At the ML-r²SCAN+rVV10 with HSE06 band edges level, tetragonal Cu<sub>2</sub>HgSiTe<sub>4</sub>(001)/cubic SiC<sub>2</sub>N<sub>4</sub>(110) shows a barrier height for holes going from Cu<sub>2</sub>HgSiTe<sub>4</sub> to SiC<sub>2</sub>N<sub>4</sub> of 2.55 eV. At the ML-r²SCAN+rVV10 with HSE06 band edges level, tetragonal SrMoO<sub>4</sub>(001)/orthorhombic Au<sub>2</sub>O<sub>3</sub>(010) shows a barrier height for holes going from SrMoO<sub>4</sub> to Au<sub>2</sub>O<sub>3</sub> of -1.61 eV. At the ML-r²SCAN+rVV10 with HSE06 band edges level, Fm-3m KF(100) on R-3 Y6WO12(11-20) shows a barrier height for holes going from KF to Y<sub>6</sub>WO<sub>12</sub> of -3.08 eV. At the ML-r²SCAN+rVV10 with HSE06 band edges level, tetragonal Ba<sub>2</sub>SnO<sub>4</sub>(001)/orthorhombic GeSe(001) shows a barrier height for holes going from Ba<sub>2</sub>SnO<sub>4</sub> to GeSe of -2.16 eV. According to ML-r²SCAN+rVV10 with HSE06 band edges, R-3m Sb2Te3(0001) on Fd-3m La2Zr2O7(110) has a barrier height for holes going from Sb<sub>2</sub>Te<sub>3</sub> to La<sub>2</sub>Zr<sub>2</sub>O<sub>7</sub> of 1.86 eV. According to ML-r²SCAN+rVV10 with HSE06 band edges, tetragonal CdZnTe<sub>2</sub>(100) [zincblende (110)]/orthorhombic Ag<sub>3</sub>PS<sub>4</sub>(100), coincidence cell 3 has a barrier height for holes going from CdZnTe<sub>2</sub> to Ag<sub>3</sub>PS<sub>4</sub> of 0.77 eV. At the ML-r²SCAN+rVV10 with HSE06 band edges level, fergusonite PrNbO<sub>4</sub>(22-1)/tetragonal BaS<sub>3</sub>(100) (remark: 4f levels left out) shows a barrier height for holes going from PrNbO<sub>4</sub> to BaS<sub>3</sub> of -2.33 eV. At the ML-r²SCAN+rVV10 with HSE06 band edges level, tetragonal CdSnP<sub>2</sub>(101)/cubic CrN(100) shows a barrier height for holes going from CdSnP<sub>2</sub> to CrN of 0.29 eV. According to ML-r²SCAN+rVV10 with HSE06 band edges, trigonal Cs<sub>2</sub>PtC<sub>2</sub>(10-10)/tetragonal RbAlF<sub>4</sub>(001) has a barrier height for holes going from Cs<sub>2</sub>PtC<sub>2</sub> to RbAlF<sub>4</sub> of 6.02 eV. At the ML-r²SCAN+rVV10 with HSE06 band edges level, cubic NaCl(110)/TmCuO<sub>2</sub>(10-10) (P6<sub>3</sub>/mmc) (remark: 4f levels left out) shows a barrier height for holes going from NaCl to TmCuO<sub>2</sub> of -2.60 eV. According to ML-r²SCAN+rVV10 with HSE06 band edges, hexagonal BeO(10-10)/orthorhombic Cs<sub>2</sub>Se<sub>3</sub>(010) has a barrier height for holes going from BeO to Cs<sub>2</sub>Se<sub>3</sub> of -3.57 eV. According to ML-r²SCAN+rVV10 with HSE06 band edges, orthorhombic Zn<sub>2</sub>SnO<sub>4</sub>(001) [spinel (100)]/cubic GaAs(110) has a barrier height for holes going from Zn<sub>2</sub>SnO<sub>4</sub> to GaAs of -2.31 eV. According to ML-r²SCAN+rVV10 with HSE06 band edges, P21/c Ag2SiS3(10-1) on R-3m CuRhO2(01-12) has a barrier height for holes going from Ag<sub>2</sub>SiS<sub>3</sub> to CuRhO<sub>2</sub> of -0.24 eV. At the ML-r²SCAN+rVV10 with HSE06 band edges level, the rhombohedral Al6Ge5(10-11)/cubic Rb2PtCl6(111) heterojunction shows a barrier height for holes going from Al<sub>6</sub>Ge<sub>5</sub> to Rb<sub>2</sub>PtCl<sub>6</sub> of 2.13 eV. At the ML-r²SCAN+rVV10 with HSE06 band edges level, P21/c As2S3(010) on Pna21 ZnGeN2(100) shows a barrier height for holes going from As<sub>2</sub>S<sub>3</sub> to ZnGeN<sub>2</sub> of 0.58 eV. According to ML-r²SCAN+rVV10 with HSE06 band edges, cubic NaF(100)/tetragonal PdSe(100) has a barrier height for holes going from NaF to PdSe of -3.21 eV.